an ML model of a dielectric-dependent hybrid with spin–orbit coupling gives the interface of LaAl$_{x}$Sc$_{1-x}$O$_{3}$ (x = 0.75) with PbZr$_{x}$Ge$_{1-x}$O$_{3}$ (x = 0.25), strained to CaTiO$_{3}$ (001) (remark: this method failed a lab check) a valence band offset (LaAl$_{0.75}$Sc$_{0.25}$O$_{3}$ relative to PbZr$_{0.25}$Ge$_{0.75}$O$_{3}$) of -0.92 eV.
an ML model of a dielectric-dependent hybrid with spin–orbit coupling gives the interface of β-Al$_{0.5}$In$_{0.25}$Ga$_{1.25}$O$_{3}$ with β-(In$_{x}$Ga$_{1-x}$)$_{2}$O$_{3}$ (x = 0.25), strained to β-Al$_{0.25}$Ga$_{1.75}$O$_{3}$ (010) (remark: this method failed a lab check) a valence band offset (β-Al$_{0.5}$In$_{0.25}$Ga$_{1.25}$O$_{3}$ relative to β-In$_{0.5}$Ga$_{1.5}$O$_{3}$) of 0.04 eV.
an ML model of a dielectric-dependent hybrid with spin–orbit coupling predicts that the interface of K$_{x}$Ag$_{1-x}$NbO$_{3}$ (x = 0.5) with PbZr$_{x}$Sn$_{1-x}$O$_{3}$ (x = 0.5), strained to SrTiO$_{3}$ (001) (remark: this method failed a lab check) has a valence band offset (K$_{0.5}$Ag$_{0.5}$NbO$_{3}$ relative to PbZr$_{0.5}$Sn$_{0.5}$O$_{3}$) of -0.28 eV.
an ML model of a dielectric-dependent hybrid with spin–orbit coupling gives KNbO3/SrZrO3 on NdScO3(001) (remark: this method failed a lab check) a valence band offset (KNbO$_{3}$ relative to SrZrO$_{3}$) of 0.57 eV.